Machine-learning estimates, not calculations

Task: estimate the ML-estimated r2SCAN+rVV10 result for Im-3m K(110) on F-43m SiGe(110) (remark: this method failed a lab check: work of separation).
Answer: interfacial work of separation 1.1 J/m2

Task: estimate the ML-estimated r2SCAN+rVV10 result for the tetragonal Zr5Te4(110)/cubic KMgF3(110) interface (remark: this method failed a lab check: work of separation).
Answer: interfacial work of separation 0.54 J/m2

Q: What does ML-estimated r2SCAN+rVV10 give for P63/mmc PtSb(10-11) on P6/mmm MgB2(10-11)?
A: The interfacial work of separation is 2.23 J/m2.

Q: What does ML-estimated r2SCAN+rVV10 give for the tetragonal TiAlN2(110) [rock salt (100)]/inverse perovskite Ti3InN(100) interface?
A: The interfacial work of separation is 4.54 J/m2.